Estimates, from a fitted model

# ML-estimated fundamental band gap [eV]; ML-estimated modulus of compression [gigapascals]
Li$_{3}$SrMnC$_{3}$ | 1.1 61
H8AuC1.48In0.52S2BrN4 | 2.8 13.9
orthorhombic AgAlSO (I2$_{1}$2$_{1}$2$_{1}$) | 2.9 79
Fe$_{0.17}$Zr$_{0.98}$Na$_{0.02}$Se$_{2}$ | 0.54 51
tetragonal SrGe$_{2}$ZnAs$_{4}$ (I$\bar{4}$) | 1.0 51
AlGa$_{5}$As$_{5.3}$P$_{0.7}$ | 1.7 76
monoclinic PdRu$_{2}$(PO$_{4}$)$_{2}$ (P2$_{1}$/c) | 1.6 69
RbTb$_{2}$Cu$_{0.97}$Tl$_{0.03}$Se$_{4}$ | 1.6 47.8